Surrogate-model predictions

At the ML-r²SCAN+rVV10 level, B-terminated rhombohedral MoB2-structured MoB2(0001) with a Re(0001) overlayer (remark: this method has passed no lab check, and failed one on pairs that react) shows a work of separation W_sep of 4.55 J/m^2. According to ML-r²SCAN+rVV10, cubic LaMg3(100) grown on cubic LaBi(100) has a work of separation W_sep of 1.19 J/m^2.